ML estimates for known or invented materials.

When V<sub>Te</sub> in Ge<sub>4</sub>TeS<sub>3</sub> (P-1) (in the growth that favours it most) is calculated with ML-r2SCAN+rVV10 with HSE06 band edges (remark: further charges may be stable), the E<sub>form</sub> (E<sub>F</sub> at midgap) is 1.60 eV.
We ran ML-r2SCAN with HSE06 band edges on F<sub>O</sub> in TaLuO<sub>4</sub> (I4<sub>1</sub>/a) (in the growth that favours it most) (remark: further charges may be stable) and found that its E<sub>form</sub> (E<sub>F</sub> at midgap) is -0.40 eV.
We ran ML-r2SCAN+rVV10 with HSE06 band edges on Si on As's site in InGa3As4 (P-43m) (in the growth that favours it most) (remark: further charges may be stable) and found that its E<sub>form</sub> (E<sub>F</sub> at midgap) is 0.55 eV.
When Sc<sub>Ti</sub> in TiSc<sub>2</sub>O<sub>5</sub> (Pnma) (in the growth that favours it most) is calculated with ML-r2SCAN with HSE06 band edges (remark: further charges may be stable), the E<sub>form</sub> (E<sub>F</sub> at midgap) is 0.71 eV.
When H<sub>i</sub> in CdMgTe<sub>2</sub> (P3m1) (in the growth that favours it most) is calculated with ML-r2SCAN+rVV10 with HSE06 band edges (remark: further charges may be stable), the E<sub>form</sub> (E<sub>F</sub> at midgap) is 1.98 eV.
We ran an ML model of the study of a defect (r2SCAN+rVV10, against HSE06's band edges) on Mg<sub>In</sub> in In<sub>2</sub>Ba<sub>4</sub>Te<sub>2</sub>Se<sub>5</sub> (P4/mbm) (remark: further charges may be stable) and found that its ΔH<sub>f</sub> of the defect at E<sub>F</sub> = E<sub>VBM</sub> + E<sub>g</sub>/2 in its most favorable growth limit is -0.09 eV.
We ran an ML model of the study of a defect (r2SCAN, against HSE06's band edges, with one trapped carrier's self-interaction removed) on Fe<sub>Zn</sub> in InZnS<sub>2</sub>Cl (I-4) (remark: further charges may be stable) and found that its ΔH<sub>f</sub> of the defect at E<sub>F</sub> = E<sub>VBM</sub> + E<sub>g</sub>/2 in its most favorable growth limit is 0.15 eV.
We ran ML-r2SCAN with HSE06 band edges on Se<sub>i</sub> in CsSbP<sub>2</sub>O<sub>8</sub> (P-3) (in the growth that favours it most) (remark: further charges may be stable) and found that its E<sub>form</sub> (E<sub>F</sub> at midgap) is 2.67 eV.